amorphous Al63Y37 oxynitride with 38% N
functional: an ML model of a learned potential
density: 3.97 g/cm³

non-crystalline Al$_{20.2}$Si$_{14.9}$Sc$_{6.2}$O$_{37.6}$N$_{21.1}$
functional: an ML model of a learned potential
density: 3.01 g/cm³

non-crystalline germanium-antimony-selenium (5 at.% Ge, 12 at.% Sb and 83 at.% Se)
functional: an ML model of a learned potential
density: 4.46 g/cm³

non-crystalline Ge$_{20.8}$Ta$_{10.7}$O$_{68.5}$
functional: an ML model of a learned potential
density: 4.51 g/cm³